The numbers that follow are not calculations or measurements: all are machine-learned estimates of what the specified method would give. Some random noise has been added.

For an extra W atom between lattice sites at the ZrNi3/Si(001) interface (remark: an idealized interface), the ML-predicted r2SCAN segregation energy is -2.2 eV.
With the ML-predicted r2SCAN functional, the work of separation for the Cu(111)/bixbyite-type Y2O3(110) boundary decorated with C impurities at 8.8e14 cm⁻² (remark: not checked against measurements) works out to about 0.7 J/m2.
In the case of the TiN(001)/TiO2-ended cubic perovskite-type SrTiO3(001) boundary decorated with an amount of N equivalent to 0.19 ML (remark: this method failed a lab check: a work of adhesion's change between two substrates), the relaxed adhesion energy (work per area to split the interface, minimized over which surface keeps the impurity) from ML-predicted r2SCAN+rVV10 is 1.03 J/m2.
Modelling silicon containing Zr substituting for Si and one Al atom in place of a host Si atom as nearest neighbours with ML-predicted HSE06, one finds that the defect binding energy (pair and separate parts all uncharged, positive means bound) is 0.5 eV.
The predicted work of adhesion (energy per area to part the interface into relaxed surfaces, leaving the impurity where the energy is lower) for Ag(111) on molybdenum disilicide-type WSi2(001) with Cl at a coverage of 0.92 ML trapped beneath the film (remark: this method has passed no lab check, and failed one on pairs that react), using ML-predicted r2SCAN+rVV10, is 2.1 J/m².
The table lists the ML-predicted r2SCAN relaxed work of adhesion for the CuAu(101)/Nb2C(01-11) (anti-CdI2 structure) interface with P at an areal density of 9.4 nm^-2 (remark: not checked against measurements) as about 1.1 J/m2.
Evaluating the separation energy per unit area (after relaxation, impurity kept on the side that minimizes the energy) for a film of Ca(001) on β-gallia-type Ga2O3(100) with Cl at 2.3 atoms per nm² at the interface (remark: this method failed a lab check: a work of adhesion's change between two substrates) with ML-predicted r2SCAN+rVV10 gives about 1.6 J/m².
The entry for the nearest-neighbour pair of the Hf-on-Ga substitution and the Ti-on-Ga substitution in zinc-blende GaP records the ML-predicted HSE06 pair stabilization energy (energy saved by combining two neutral defects into a neutral complex) as about 0.20 eV.
Property: relaxed separation work (lower of the values for leaving the impurity on the film or on the substrate); system: Ca(111) deposited over 8.1e14 B atoms per square centimetre on B-ended W2B(001) (CuAl2 structure) (remark: this method has passed no lab check, and failed one on pairs that react); ML-predicted r2SCAN+rVV10 value: 3.08 J/m2.
